Estimates for ideal, clean interfaces

* CsCl-type PrCd(110) on top of tetragonal W<sub>5</sub>Si<sub>3</sub>(110): ML-estimated r2SCAN+rVV10 work of separation W<sub>sep</sub> 2.79 J m⁻²
* Pm-3m PbTiO3(100) on Pm-3m KZnF3(110): ML-estimated r2SCAN+rVV10 work of separation W<sub>sep</sub> 1.17 J m⁻²
* CoAl(110) on TaB(111) (CrB structure): ML-estimated r2SCAN+rVV10 (remark: this method has passed no lab check, and failed one on pairs that react) work of separation W<sub>sep</sub> 4.17 J m⁻²
* orthorhombic BaPd(111) on top of cubic Yb(100): ML-estimated r2SCAN+rVV10 work of separation W<sub>sep</sub> 1.52 J m⁻²
* cubic TbHg(111) on top of B2 ErMg(111): ML-estimated r2SCAN+rVV10 work of separation W<sub>sep</sub> 3.05 J m⁻²
* hexagonal Ru(10-11) on top of chalcopyrite CaGeN<sub>2</sub>(110): ML-estimated r2SCAN+rVV10 (remark: this method failed a lab check: work of separation) work of separation W<sub>sep</sub> 2.5 J m⁻²
* monoclinic Al<sub>2</sub>Ge<sub>2</sub>O<sub>7</sub>(100) on top of trigonal AgScSe<sub>2</sub>(10-12): ML-estimated r2SCAN+rVV10 work of separation W<sub>sep</sub> 0.69 J m⁻²
* B2 ErMg(100) on top of hexagonal Zr(10-10): ML-estimated r2SCAN+rVV10 work of separation W<sub>sep</sub> 2.54 J m⁻²